Estimates for ideal, clean interfaces

Pm-3m SmRh(111) on P63/mmc NbSe2(0001) was studied in ML-estimated r²SCAN+rVV10, where its work of separation W_sep equals 2.2 J m⁻².
the Fm-3m SrCl2(111)/R-3m RbLuSe2(0001) interface was studied in ML-estimated r²SCAN+rVV10, where its work of separation W_sep equals 0.2 J m⁻².
the I4/mmm In(101)/P6/mmm HfB2(11-20) interface was studied in ML-estimated r²SCAN+rVV10, where its work of separation W_sep equals 2.3 J m⁻².
the P-6m2 WC(10-10)/P6_222 CrSi2(10-10) interface was studied in ML-estimated r²SCAN+rVV10 (remark: this method failed a lab check: work of separation), where its work of separation W_sep equals 3.8 J m⁻².
the P-62m Pd2Si(11-21)/P6_3/mmc Ru(0001) interface was studied in ML-estimated r²SCAN+rVV10, where its work of separation W_sep equals 4.2 J m⁻².
the Fd-3m MgSc2S4(110)/I-42d CuAlTe2(110) interface was studied in ML-estimated r²SCAN+rVV10, where its work of separation W_sep equals 0.8 J m⁻².
Within ML-estimated r²SCAN+rVV10, P-3m1 Ta2C(0001) on Pnma BaI2(001) (remark: this method failed a lab check: work of separation) is found to have a work of separation W_sep of 0.9 J m⁻².
the P6_3/mcm Hf5Al3N(10-11)/Fm-3m AcH2(110) interface was studied in ML-estimated r²SCAN+rVV10, where its work of separation W_sep equals 1.6 J m⁻².
the P6_3/mmc Ru(10-10)/P6/mmm MgB2(10-11) interface was studied in ML-estimated r²SCAN+rVV10, where its work of separation W_sep equals 4.1 J m⁻².
Within ML-estimated r²SCAN+rVV10, the P4/mmm PdHg(110)/Im-3m Mo(100) interface is found to have a work of separation W_sep of 3.1 J m⁻².
the P2_1/m TiS3(001)/Fm-3m YN(100) interface was studied in ML-estimated r²SCAN+rVV10, where its work of separation W_sep equals 0.8 J m⁻².
F-43m InSb(100) on Fm-3m KCl(100) was studied in ML-estimated r²SCAN+rVV10, where its work of separation W_sep equals 0.3 J m⁻².
the C2 Ni5Ge3(100)/Pm-3m TlBr(110) interface was studied in ML-estimated r²SCAN+rVV10 (remark: this method failed a lab check: work of separation), where its work of separation W_sep equals 1 J m⁻².
Within ML-estimated r²SCAN+rVV10, the Im-3m W(110)/P6/mmm YCu5(11-21) interface is found to have a work of separation W_sep of 3.8 J m⁻².
the P6_3/mmc Ru(10-10)/P6_3/mmc Mg(10-10) interface was studied in ML-estimated r²SCAN+rVV10, where its work of separation W_sep equals 3.4 J m⁻².
the Fm-3m LaS(100)/P6/mmm ThNi2(0001) interface was studied in ML-estimated r²SCAN+rVV10, where its work of separation W_sep equals 2.2 J m⁻².